The numbers that follow are not calculations or measurements: all are machine-learned estimates of what the specified method would give. Some random noise has been added.

System: the In monovacancy with the Si-on-In substitution as its nearest neighbour in bixbyite In2O3 (remark: all defects neutral); functional: ML-estimated HSE06; defect-defect binding energy: 2.4 eV.
For Ge with vanadium occupying one Ge site sitting right next to vanadium occupying one Ge site, the neutral-pair binding energy expected from ML-estimated HSE06 is about 1.7 eV.
Going by ML-estimated r2SCAN, the best-site segregation energy (interface minus semiconductor interior) for a substitutional Sb atom at the SiGe(001) face beneath a layer of Cr3Ge (A15) (remark: an idealized interface) should be about -1.4 eV.
Note that the ML-estimated r2SCAN bulk-to-interface transfer energy (dopant energy at the best interface site minus that in the semiconductor) for Cl at an interstitial site at the interface of Si(111) with an overlayer of YGe (CrB type) (remark: an idealized interface) is -4.46 eV.
The ML-estimated r2SCAN prediction for the interfacial dopant segregation energy of the In-on-Si substitution at the interface of SiGe(001) with an overlayer of amorphous Nb0.9Ti0.1O2.45 (remark: an idealized interface; a learned potential made the glass) is about 0.0 eV.
Note that the ML-estimated r2SCAN segregation energy (dopant energy at the best interface site minus that inside the semiconductor) for Ga on the Ge sublattice at the boundary between Ge(110) and a film of ErSi (CrB type) (remark: an idealized interface) is about -0.61 eV.
For a single Co atom replacing Ge and the B_i defect side by side in SiGe, ordered as zinc blende (the real alloy is random) (remark: all defects neutral), the ML-estimated HSE06 binding energy is 3.11 eV.
